Calculated results with some random noise added

[approximate HSE06] HfZrO4 (Pc), C on O's site next to La on Zr's site, an ordered alloy (remark: the host may rearrange around C_O–La_Zr(+3)): transition level above valence band (+3/+1) = 3.02 eV
[approximate HSE06] HfO₂ (Pca2₁), (Mg(Hf) + V(O)) complex (remark: the host may rearrange around Mg_Hf–v_O(+2)): transition level above valence band (+2/0) = 0.93 eV